Estimates from a network trained on simulations for real and hypothetical materials (not simulated directly).

crystal & symmetry & functional & intraband plasma frequency [eV] \\
\hline
Ca12NpGa3Co6 & R-3m & ML-DFT (r2SCAN) & 1.46 \\